# Values estimated by a neural network for possibly hypothetical materials (not simulated directly)

## Sr$_{2}$CdAlTe$_{5}$ [Cmc2$_{1}$]
ML-r²SCAN+rVV10 results
(ρλ)_max (worst transport axis): 163 ×10⁻¹⁶ Ω m²